SrHg₅As₁₂Pt₃Rh₅ (I4/mmm), (103) surface plane | ML-DFT (r2SCAN) | specific surface energy 0.8 J/m2
NaK₈Cl (P3m1), (101̄2) surface plane | ML-r²SCAN+rVV10 | specific surface energy 0.2 J/m2
In₈Ga₄Fe₉ (P4̄2₁m), (102) surface plane | ML-DFT (r2SCAN) | specific surface energy 1.0 J/m2
MnFe3Ge4 (R3), (01-12) surface | ML-DFT (r2SCAN) | specific surface energy 1.1 J/m2
Cs₃Pt (Pnma), (121) surface plane | ML-DFT (r2SCAN) | specific surface energy 0.1 J/m2
ScCuGa2 (Pnma), (001) surface | ML-DFT (r2SCAN) | specific surface energy 1.4 J/m2
ThRu2P2 (P3221), (11-21) surface | ML-DFT (r2SCAN) | specific surface energy 1.6 J/m2
LuScFe₂ (P2), (101̄) surface plane | ML-DFT (r2SCAN) | specific surface energy 1.4 J/m2
Ti3SnGe2F18 (C2), (100) surface | ML-DFT-PBEsol | specific surface energy 0.1 J/m2
LiBTe₂ (R3̄m), (101̄7) surface plane | ML-r²SCAN+rVV10 | specific surface energy 0.2 J/m2
CuFe5O8 (F-43m), (110) surface | ML-DFT (r2SCAN) | specific surface energy 1.2 J/m2
Ba₉Y₂S₁₂ (C2/m), (101̄) surface plane | ML-r²SCAN+rVV10 | specific surface energy 0.5 J/m2